Estimates for ideal, clean interfaces

- β-Co (100) grown on rhombohedral InF3 (11-20): ML-predicted r²SCAN+rVV10 (remark: this method failed a lab check: work of separation) W_sep 1.29 J/m2
- Pnnm FeAs2(010) on Ima2 Ca2Al2O5(010): ML-predicted r²SCAN+rVV10 W_sep 1.06 J/m2
- cubic TmAu (111) grown on cubic YPt3 (110): ML-predicted r²SCAN+rVV10 W_sep 4.2 J/m2
- orthorhombic Nb5B6 (010) grown on TiSi2 (001) (Cmcm): ML-predicted r²SCAN+rVV10 W_sep 4.04 J/m2
- cubic InAs (100) grown on kesterite-type Cu2ZnGeTe4 (001): ML-predicted r²SCAN+rVV10 W_sep 1.12 J/m2
- P63/m LaBr3(10-10) on P-3c1 Mg4Nb2O9(0001): ML-predicted r²SCAN+rVV10 W_sep 0.38 J/m2
- Pnnm Ti2Se(100) on P4/nmm ZrS(001): ML-predicted r²SCAN+rVV10 W_sep 2.05 J/m2
- hexagonal Hf (10-10) grown on orthorhombic NiGe (001): ML-predicted r²SCAN+rVV10 W_sep 3.77 J/m2
- orthorhombic PtF4 (110) grown on rhombohedral Al4C3 (0001): ML-predicted r²SCAN+rVV10 W_sep 2.2 J/m2
- Pna21 BiInO3(110) on P4/nmm CaHCl(001): ML-predicted r²SCAN+rVV10 W_sep 0.3 J/m2
- hexagonal AuSn (0001) grown on chalcopyrite AgGaTe2 (101): ML-predicted r²SCAN+rVV10 (remark: this method failed a lab check: work of separation) W_sep 1.1 J/m2
- α-Co2Si (101) grown on monoclinic Nb2Se (001): ML-predicted r²SCAN+rVV10 W_sep 2.53 J/m2